Surrogate-model predictions

V<sub>3</sub>Sb(100) on silver(111) by ML-predicted r2SCAN+rVV10 -> work of separation per unit area 2.22 J m⁻²